Estimates for ideal, clean interfaces

Calculations on the niobium diboride (0001) [P6/mmm]/iron carbide (010) [Pnma] interface with estimated r2SCAN+rVV10 yield a work of interfacial separation of 5.27 J/m².